Estimated by a model fitted to DFT

{"formula": "Sr (111)–scheelite-type SrMoO4 (112) interface", "xc": "estimated r2SCAN+rVV10", "remark": "this method failed a lab check: a work of adhesion's change between two substrates", "work of separation [J/m²]": 0.91}
{"formula": "CuMnAs (100)/BiI3 (0001)", "xc": "estimated r2SCAN+rVV10", "remark": "this method failed a lab check: work of separation", "work of separation [J/m²]": 0.75}